This document contains no calculations or measurements, only machine-learned estimates of what each named method would give. Some random noise has been added.

[ML-estimated HSE06] The Eb (neutral pair from neutral constituents, positive = bound) for the boron-phosphorus pair (BBe–PO) in bromellite (beryllia) is about 5.05 eV.
Question: For the Liᵢ-Ni_{W} associate in 2H-WSe₂, what is the pairing energy (energy released on pairing) for neutral pair from neutral constituents in ML-estimated HSE06? Answer: 1.2 eV.
The ML-estimated HSE06 data give the pairing energy (> 0 is attractive) for neutral pair from neutral constituents for a pair made of silicon on the boron site and interstitial gold (Si_B–Au_i) in zinc-blende BAs as about 0.88 eV.
Turning to a defect pair of a Cu interstitial defect and a vanadium interstitial defect in alpha-Al2O3, the ML-estimated HSE06 complex binding energy (neutral defects, energy cost of separating the pair) amounts to about 0.3 eV.
With exchange and correlation described by ML-estimated HSE06, the binding energy (positive if they attract) (between neutral defects) for a pair made of an As-on-Se substitution and a B interstitial defect in zinc-blende ZnSe (F-43m) is 2.6 eV.
Estimated pair binding energy (isolated defects minus complex) for neutral defects for the Re_{In}–Na_{i} complex in CuAu-I ordered In0.5Ga0.5As (P-4m2, chemically ordered alloy) (ML-estimated HSE06): 0.5 eV.
For a Sb atom occupying a Sr lattice site neighboring a Cd atom occupying a Sr lattice site in tetragonal strontium titanium trioxide (I4/mcm), we find the ML-estimated HSE06 binding energy for neutral pair from neutral constituents (positive means attraction) to be 1.07 eV.
In the case of substitutional Ca on the Ti site complexed with substitutional Se on the O site in anatase TiO₂, the Eb (positive if bound) for neutral defects from ML-estimated HSE06 is 0.7 eV.
Evaluating the binding energy for neutral defects (positive = bound) for a vacancy on the O sublattice adjacent to Na in an interstitial position (V_O–Na_i) in ordered Hf0.5Zr0.5O2 (Pc, no. 7, an ordered alloy) with ML-estimated HSE06 gives 1.77 eV.
Going by ML-estimated HSE06, the pair binding energy (neutral pair from neutral constituents, > 0 is attractive) for a vacancy of Zn next to Sb on Zn's site in zinc-blende ZnS (F-43m) should be 3.8 eV.
At the ML-estimated HSE06 level, the binding energy Eb (energy cost of separating the pair) for neutral defects for Sc on Sn's site next to W on Sn's site in alpha-SnO (P4/nmm) is about 0.1 eV.
For Bi on Al's site next to Cl on N's site in wurtzite AlN (P63mc), the ML-estimated HSE06 binding energy (positive if they attract) (between neutral defects) is 1.34 eV.
Result for the Ru_W substitutional defect and an adsorbed copper atom on neighbouring sites in single-layer WS2, ML-estimated HSE06 level, defect-pair binding energy (all species neutral, positive for attraction): about 1.6 eV.
Our ML-estimated HSE06 estimate of the E_bind (neutral pair from neutral constituents, > 0 is attractive) for the tantalum–bromine complex (Ta_Ge–Br_O) in rutile germanium(IV) oxide (P42/mnm) is about 0.07 eV.
